Q: What does ML-r²SCAN+rVV10 give for zirconium fluoride (ZrF$_4$) in Cmmm, orthorhombic?
A: The m$_h$* is 3.0 m₀.

Q: What does ML-DFT-r2SCAN give for C$_5$H$_8$ClN$_5$O$_6$ in P-1, triclinic?
A: The m$_h$* is 10 m₀.

Task: estimate the ML-DFT-r2SCAN result for Rb$_2$HRh$_3$F$_{12}$ in R-3m, rhombohedral.
Answer: m$_h$* 8 m₀

Task: estimate the ML-DFT-r2SCAN result for potassium indium arsenide (KInAs$_4$) in P-4, tetragonal.
Answer: m$_h$* 0.8 m₀

Task: estimate the ML-r²SCAN+rVV10 result for cesium lithium arsenide (Cs$_2$LiAs$_7$) in P2$_1$/c, monoclinic.
Answer: m$_h$* 2.2 m₀

Q: What does ML-r²SCAN+rVV10 give for C20H16Cu2N4O21V8 in P-1?
A: The m$_h$* is 13 m₀.

Q: What does ML-r²SCAN+U give for Ge$_{11}$O$_{18}$ in P4/mmm, tetragonal?
A: The m$_h$* is 2.3 m₀.

Q: What does ML-DFT-r2SCAN give for AcCdIO$_6$ in I-42d, tetragonal?
A: The m$_h$* is 6 m₀.